Learned estimates of DFT results for materials that may not exist (not simulated directly):

According to ML-r2SCAN+U shifted to the HSE06 gap, Sr₃Fe₂O₈ [R-3m] has a c-axis refractive index at 589 nm of 2.50.

At the ML-r2SCAN shifted to the HSE06 gap level, YAuSnO₃ [Pnma] shows a c-axis refractive index at 589 nm of 2.64.

At the ML-r2SCAN shifted to the HSE06 gap with spin–orbit coupling level, BaLaNpO₆ [P-31c] shows a c-axis refractive index at 589 nm of 1.91.

At the ML-r2SCAN shifted to the HSE06 gap level, La₂CdSe₄ [P2₁/m] shows a c-axis refractive index at 589 nm of 3.03.

At the ML-r2SCAN shifted to the HSE06 gap level, NaCo₂AgS₄ [P6₃/mmc] shows a c-axis refractive index at 589 nm of 3.36.

According to ML-r2SCAN+U shifted to the HSE06 gap, RbFe₃(TeO₄)₂(OH)₆ [R-3m] has a c-axis refractive index at 589 nm of 1.89.

At the ML-r2SCAN+rVV10 shifted to the HSE06 gap level, CsTlRuBr₆ [P312] shows a c-axis refractive index at 589 nm of 1.96.

According to ML-r2SCAN shifted to the HSE06 gap with spin–orbit coupling, Bi₂Co₂ZrO₄Se₂ [I4/mmm] has a c-axis refractive index at 589 nm of 3.69.